Machine-learning estimates for known or invented materials

NaSH [No. 87] / ML-r2SCAN+rVV10 / shear modulus: 11.5 GPa
In0.25Ga0.75As/Si0.53125Ge0.40625Sn0.0625 heterojunction, coherently strained to (110)-oriented Ge / ML-HSE06 + SOC (remark: this method failed a lab check) / conduction band offset Ec(second layer) − Ec(first layer): 0.05 eV
La3Sn in contact with a-SiO2 / ML-DFT (r2SCAN) (remark: a learned potential made the glass) / rigid work of separation: 2.46 J m-2
In0.4375Ga0.5625Sb/In0.8125Ga0.1875P heterojunction, coherently strained to (110)-oriented In0.5Al0.5Sb / ML-HSE06 + SOC (remark: this method failed a lab check) / valence band offset Ev(first layer) − Ev(second layer): 0.56 eV
PtSi/c-BN(001) stack / ML-DFT (r2SCAN) / interface energy per unit area: 3.76 J m-2
a-Si0.8Pr0.2O1.38N0.35 gate dielectric on GaN / ML-r2SCAN with hybrid band edges (remark: a learned potential made the glass; this method failed a lab check; 4f levels left out) / ΔEc (barrier for electrons): 3.01 eV
Cu2CdSiTe2S2 [Fmm2], Sn on Cd's site / ML-r2SCAN with HSE06 band edges (remark: further charges may be stable) / (+/0) defect level above the top of the valence band: 0.36 eV
ZrSiSe/PbI2 monolayer junction / ML-r2SCAN+rVV10 with HSE06 band edges (remark: this method failed a lab check) / n-SBH: 0.70 eV
gallium scandium arsenide (Ga2ScAs3) [No. 31], (010) slab / ML-BEEF-vdW, on RPBE's structures / ΔE_ads of N* (DFT, BEEF-vdW): 0.90 eV
amorphous SiO2/HfO2 with an oxide layer of 75% Cs and 25% V / ML-DFT (r2SCAN) (remark: a learned potential made the glass; this method failed a lab check; the HfO2 is largely crystalline) / ΔVth: -1.718 V
Sr3BN3 [Amm2], (120) surface, from the bulk band edges / ML-hybrid DFT (HSE06) / VBM depth below vacuum: 2.22 eV
ScTaO4 [Cmmm] / ML-DFT (r2SCAN) / clamped-ion permittivity ε∞ computed with the r2SCAN functional: 4.82
Ga(010)–LaInO3(010) (orthorhombic perovskite type) interface / ML-r2SCAN+rVV10 with HSE06 band edges / n-SBH: 1.45 eV
YScO3/CaHfO3 heterojunction, coherently strained to (001)-oriented La0.5Bi0.5AlO3 / an ML model of a dielectric-dependent hybrid + SOC (remark: this method failed a lab check) / conduction band offset Ec(second layer) − Ec(first layer): -0.54 eV
GaIn2B3Te3S6 [No. 8], (31-1) slab / ML-r2SCAN+rVV10 / surface energy σ: 0.45 J m-2
amorphous Si14Sb42Se44 / ML-r2SCAN+rVV10 (remark: a learned potential made the glass) / elastic modulus: 19.9 GPa